Machine-learning estimates, not calculations

{"compound": "Cmcm TaB(010)/Pm-3n V3Si(110) interface", "method": "ML-estimated r²SCAN+rVV10", "ideal work of separation [J/m²]": 5.5}
{"compound": "Fm-3m NiO(100)/R-3 Ba2BiSbO6(11-20) interface", "method": "ML-estimated r²SCAN+rVV10", "ideal work of separation [J/m²]": 1}
{"compound": "I-42d AgGaSe2(101) on Pnnm RuSb2(010)", "method": "ML-estimated r²SCAN+rVV10", "ideal work of separation [J/m²]": 0.7}
{"compound": "Cmcm CsCuO(100)/P-421m AgYTe2(001) interface", "method": "ML-estimated r²SCAN+rVV10", "ideal work of separation [J/m²]": 0.6}
{"compound": "R32 Ni3Se2(01-12)/Cmcm ScGe2(021) interface", "method": "ML-estimated r²SCAN+rVV10", "ideal work of separation [J/m²]": 1.9}
{"compound": "Pm-3m TiRu(110) on Fm-3m NaBr(110)", "method": "ML-estimated r²SCAN+rVV10", "remark": "this method failed a lab check: work of separation", "ideal work of separation [J/m²]": 0.7}
{"compound": "Fd-3m YNi2(111)/Pmmn Cu3Al(001) interface", "method": "ML-estimated r²SCAN+rVV10", "ideal work of separation [J/m²]": 3.3}
{"compound": "P63/mcm Zr5Al3C(10-10) on F-43m GaAs(100)", "method": "ML-estimated r²SCAN+rVV10", "remark": "this method failed a lab check: work of separation", "ideal work of separation [J/m²]": 2.4}
{"compound": "R-3 SbI3(0001)/R-3m UO2F2(0001) interface", "method": "ML-estimated r²SCAN+rVV10", "ideal work of separation [J/m²]": 0.2}
{"compound": "Ir(001) on PbWO4(101) (scheelite structure)", "method": "ML-estimated r²SCAN+rVV10", "remark": "this method failed a lab check: a work of adhesion's change between two substrates", "ideal work of separation [J/m²]": 0.9}
{"compound": "P4/nmm BaHBr(001)/Pmn21 AgCu2PS4(110) interface", "method": "ML-estimated r²SCAN+rVV10", "ideal work of separation [J/m²]": 0.2}
{"compound": "P4/nmm TaMoN(001)/P63/mmc Ti3SiC2(0001) interface", "method": "ML-estimated r²SCAN+rVV10", "ideal work of separation [J/m²]": 3.6}
{"compound": "Fm-3m Co(100)/Fm-3m Co2MnAl(111) interface", "method": "ML-estimated r²SCAN+rVV10", "ideal work of separation [J/m²]": 5}
{"compound": "R-3m SrCN2(01-12)/Cmm2 V2MoO8(010) interface", "method": "ML-estimated r²SCAN+rVV10", "ideal work of separation [J/m²]": 1.2}
{"compound": "I4/mmm Pt2Si(100)/I41/amd Mo2N(001) interface", "method": "ML-estimated r²SCAN+rVV10", "ideal work of separation [J/m²]": 2.9}
{"compound": "Pm-3n W(111)/P63/mmc InSe(0001) interface", "method": "ML-estimated r²SCAN+rVV10", "remark": "this method failed a lab check: work of separation", "ideal work of separation [J/m²]": 2.3}